Learned estimates of DFT results for possibly hypothetical materials (not simulated directly)

[ML-r2SCAN+U] rhombohedral AcIn2CrO6 (space group R3): C13 = 106 GPa
[ML-r²SCAN] hexagonal CaCu4Ga (space group P-6m2): C13 = 70 GPa
[ML-r²SCAN] LaYMn2Si2 (space group P4mm): C13 = 44 GPa
[ML-r²SCAN] trigonal NaPdInO6 (space group P312): C13 = 37 GPa
[ML-r2SCAN+U and HSE06] monoclinic SbMo2P8 (space group Cm): C13 = 48 GPa
[ML-r²SCAN] Sc4ZnC2Sb (space group P-6m2): C13 = 44 GPa
[ML-r2SCAN+rVV10] tetragonal Ca4As2Se (space group I-42d): C13 = 21 GPa
[ML-r²SCAN] hexagonal Ti3S4 (space group P63/mmc): C13 = 56 GPa
[ML-r2SCAN+rVV10] KNaSb2Se4 (space group P312): C13 = 14 GPa
[ML-r²SCAN] SrAlSn (space group P63/mmc): C13 = 22 GPa
[ML-r2SCAN+rVV10] rhombohedral AgPrS2 (space group R-3m): C13 = 45 GPa
[ML-r²SCAN] hexagonal Hf6RhBi2 (space group P-62m): C13 = 87 GPa